At the ML-r²SCAN level, Pt₂Ir₁₀Co₂Mg₃O (space group P4̄m2) shows a shear modulus of 122 GPa.

According to ML-r2SCAN+rVV10 with HSE06 band edges, Os(0001) on a TiO₂(101) (rutile type) substrate has an electron barrier of 0.82 eV.